MgHf4C3N2 (R-3m) / ML-DFT-PBEsol / predicted band gap 0.0 eV
NaMg4(AsO4)3 (P-1) / ML-DFT-r2SCAN / predicted band gap 4.2 eV
Ca2ScCr6Si6 (I4/mmm) / ML-DFT-r2SCAN / predicted band gap 0.0 eV
YLaOs6 (Pmm2) / ML-DFT-r2SCAN / predicted band gap 0.0 eV